Surrogate-model predictions

| Formula | Method | Remark | Ideal work of separation [J/m2] |
|---|---|---|---|
| InTaO4(−111)–Be(0001) interface | ML-estimated r2SCAN+rVV10 | this method failed a lab check: a work of adhesion's change between two substrates | 1.51 |
| Al3Sc(111) on ZrO2(001) (baddeleyite structure) | ML-estimated r2SCAN+rVV10 | this method failed a lab check: a work of adhesion's change between two substrates | 1.54 |
| SrTl(100) [Pm-3m]/InSb(100) [F-43m] interface | ML-estimated r2SCAN+rVV10 | this method failed a lab check: work of separation | 1.39 |
| Ir2Si(001) [Pnma]/Li3N(10-10) [P6/mmm] interface | ML-estimated r2SCAN+rVV10 | this method failed a lab check: work of separation | 1.86 |